Surrogate-model predictions

ML-estimated r2SCAN+rVV10 predicts that an orthorhombic BaPd (111)/trigonal Pr2O2S (01-11) junction (remark: this method failed a lab check: work of separation) has a work per unit area to separate the interface into two free surfaces of 0.72 J/m^2.
ML-estimated r2SCAN+rVV10 gives P-3m1 ZrTe2(0001) on Pm-3m AuZn(111) a work per unit area to separate the interface into two free surfaces of 0.77 J/m^2.
ML-estimated r2SCAN+rVV10 predicts that a hcp Os (0001)/tetragonal Pd4Se (001) junction has a work per unit area to separate the interface into two free surfaces of 4.21 J/m^2.
ML-estimated r2SCAN+rVV10 predicts that a bcc Nb (110)/tetragonal TiH2 (112) junction has a work per unit area to separate the interface into two free surfaces of 2.91 J/m^2.